# Properties predicted by machine learning

CsHoCdTe₃ (space group No. 63), hydrogen interstitial, at the allowed chemical potentials that minimize its formation energy
functional: ML-r2SCAN+rVV10 with HSE06 band edges
remark: further charges may be stable
formation energy with the Fermi level at midgap: 1.90 eV

Be2BPN4 (space group I-42m), N vacancy, in the growth that favours it most
functional: ML-r2SCAN with HSE06 band edges
remark: further charges may be stable
formation energy with the Fermi level at midgap: 2.81 eV

Li₃VO₄ (space group No. 31), nickel incorporated on the lithium sublattice, at the allowed chemical potentials that minimize its formation energy
functional: ML-r2SCAN with HSE06 band edges
remark: further charges may be stable
formation energy with the Fermi level at midgap: 0.72 eV

SnSe₂ (space group No. 164), fluorine incorporated on the selenium sublattice, at the allowed chemical potentials that minimize its formation energy
functional: ML-r2SCAN+rVV10 with HSE06 band edges
remark: further charges may be stable
formation energy with the Fermi level at midgap: 0.25 eV